Q: What does ML-DFT (r2SCAN) give for Cu2 Li1 O8 Y3 Zn1 in #8?
A: The estimated band gap is 1.00 eV.

Q: What does ML-r²SCAN+rVV10 give for bilayer NaW2O2Br6 (remark: this method failed a lab check)?
A: The work of separation is 0.242 J/m².

Q: What does ML-DFT (r2SCAN) give for a dilute Au dopant in zirconium in #194?
A: The heat of solution from its element is -0.70 eV.

Q: What does ML-r²SCAN+rVV10 with HSE06 band edges give for the SiO2 (101) (α-cristobalite structure)/Li (110) interface?
A: The electron barrier is 2.05 eV.

Q: What does ML-hybrid DFT (HSE06) give for B4 Er1 Mo1 in #55 (remark: 4f levels left out)?
A: The estimated band gap is 0.39 eV.

Q: What does ML-DFT (r2SCAN) give for LaC2 on Si(111), with segregated Pt?
A: The interface energy is -0.51 J/m².

Q: What does ML-r²SCAN with HSE06's shift give for a-Si–Y–Al–O–N (23.1 at.% Si, 8.8 at.% Y, 6.5 at.% Al, 46.2 at.% O and 15.4 at.% N) (remark: a learned potential made the glass; this method failed a lab check)?
A: The estimated Tauc gap is 5.15 eV.

Task: estimate the ML-DFT (r2SCAN) result for a-Ge–Sr–O (27 at.% Ge, 9.5 at.% Sr and 63.5 at.% O) (remark: a learned potential made the glass).
Answer: estimated gap with tail states 3.52 eV

Task: estimate the ML-RPBE result for the (-111) surface of Al2CuGe2 in P1.
Answer: adsorption energy of N by RPBE -0.23 eV

Q: What does ML-r²SCAN with HSE06's shift give for amorphous Si76P20Ca4 oxynitride with 55% N (remark: a learned potential made the glass; this method failed a lab check)?
A: The estimated Tauc gap is 5.08 eV.

Task: estimate the ML-hybrid DFT (HSE06) result for Hf1 Rb1 S2 Te2 Y1 in #2.
Answer: estimated band gap 1.55 eV

Q: What does ML-DFT (r2SCAN) give for Ba1 Ca1 O4 Ti1 in #83?
A: The mean electron effective mass is 1.08 m_e.

Task: estimate the ML model of the study of a defect (r²SCAN, against HSE06's band edges) result for tin on the gallium site (Sn_{Ga}) in Cu1 Ga1 Te4 Zn2 in #121 (remark: further charges may be stable).
Answer: defect's formation energy in mid-gap, under the growth that favours it 0.86 eV

Q: What does ML-r²SCAN with HSE06 band edges give for a LaRh3/InGaP2 (001) Schottky contact (remark: this method failed a lab check)?
A: The electron barrier is 0.70 eV.

Task: estimate the ML-DFT (r2SCAN) result for Ca1 Cu3 N2 Sr6 in #65.
Answer: estimated band gap 0.00 eV

Q: What does ML-DFT (r2SCAN) give for Ge1 Mg8 O16 Si3 in #15?
A: The mean electron effective mass is 0.45 m_e.

Task: estimate the ML-hybrid DFT (HSE06) result for cobalt on the calcium site (Co_{Ca}) in Ca2 Li2 Na1 Nb1 O6 in #24 (remark: further charges may be stable).
Answer: transition level above valence band (+1/0) 1.69 eV

Q: What does ML-r²SCAN+rVV10 give for the LaAlO3 (11−20) (rhombohedral perovskite type)/Cu3Au (111) interface (remark: this method failed a lab check)?
A: The work of separation is 1.04 J/m².

Q: What does ML-r²SCAN+U give for the (100) Ag1 F6 Zn2 surface in #102 (from the bulk band edges)?
A: The ionization energy is 8.19 eV.

Task: estimate the ML-DFT (r2SCAN) result for Ca1 Mg1 P2 Sr1 in #36.
Answer: mean electron effective mass 0.40 m_e

Q: What does ML-r²SCAN+rVV10 give for Cs1 Pd2 S3 in #166?
A: The mean electron effective mass is 0.55 m_e.

Q: What does ML-hybrid DFT (HSE06) give for nitrogen on the germanium site (N_{Ge}) in magnesium orthogermanate in #74 (remark: further charges may be stable)?
A: The transition level above valence band (0/-1) is 3.09 eV.

Q: What does an ML model of a dielectric-dependent hybrid+SOC give for the CaHfO3/Pb0.5Ba0.5SnO3 heterojunction, pseudomorphic on SrTiO3(001) (remark: this method failed a lab check)?
A: The electron barrier from the first layer into the second is -3.07 eV.

Task: estimate the ML-r²SCAN+rVV10 result for Li4CuAgSb2 in P-4m2.
Answer: hole mass 0.234 m_e

Task: estimate the ML-hybrid DFT (HSE06) result for the (010) N4 O4 Si5 surface in #29 (from the bulk band edges).
Answer: ionization energy 8.37 eV

Q: What does ML-r²SCAN with HSE06's shift give for a-Al–Zr–Ti–O (31.7 at.% Al, 5.8 at.% Zr, 1.2 at.% Ti and 61.4 at.% O) (remark: a learned potential made the glass; this method failed a lab check)?
A: The estimated Tauc gap is 4.71 eV.

Task: estimate the ML-r²SCAN+rVV10 result for 1L-MoSi2N4 on a Cu (111) electrode.
Answer: unrelaxed work of separation 0.44 J/m²

Task: estimate the ML-DFT (r2SCAN) result for the (01-12) B1 Hf6 N3 surface in #146.
Answer: surface energy 2.16 J/m2

Q: What does ML-DFT-PBEsol give for Th20Ti3GaSn16 in C2/m?
A: The formation energy is -0.52 eV/atom.

Q: What does ML-DFT (r2SCAN) give for a TaAl3/c-BN (001) Schottky contact?
A: The interface energy is 3.19 J/m².

Q: What does ML-DFT (r2SCAN) give for the (130) La3 Pt3 Zn1 surface in #63?
A: The work function is 2.92 eV.

Task: estimate the ML-HSE06+SOC result for the GaAs/Al0.4375Ga0.5625As0.25Sb0.75 heterojunction, pseudomorphic on In0.3Ga0.7As(110) (remark: this method failed a lab check).
Answer: hole barrier from the first layer into the second -0.54 eV